Estimates, from a fitted model

For each compound: ML-estimated point of fusion [K]; ML-estimated Debye characteristic temperature [K]; ML-estimated Young's modulus [GPa]; ML-estimated bulk modulus [gigapascals]
Ti<sub>7</sub>Ge | 1800 410 150 110
F<sub>4</sub>FePb | 1100 280 65 64
SrMgSe<sub>2</sub> | 1700 280 75 49
RbEr | 820 99 11 9
K3PrF6 | 1300 280 41 34
Nb<sub>3.9</sub>Pt<sub>0.1</sub> | 2600 270 90 180
CrAl<sub>4</sub> | 1300 540 180 110
Mg<sub>2</sub>GeS<sub>4</sub> | 1400 370 77 56
SbSeCl | 660 170 29 26
In2Cu | 690 230 74 73
Ca<sub>3</sub>MoO<sub>6</sub> | 2300 500 160 120
Rb<sub>1.35</sub>Cs<sub>0.65</sub>TeBr<sub>6</sub> | 930 120 17 14
VHO<sub>2</sub> [#14] | 1500 590 180 130
Bi<sub>2</sub>Rh<sub>3</sub>SO | 1200 210 90 110
Y<sub>2</sub>Se<sub>3</sub> (yttrium(III) selenide) | 1900 250 66 55
Na<sub>8</sub>CeO<sub>6</sub> [#148] | 1300 460 90 57